crystal, symmetry, theory, rms Fermi velocity [×10⁵ m/s]
Ca8AuRhIr2, P2/m, ML-r2SCAN, 4.15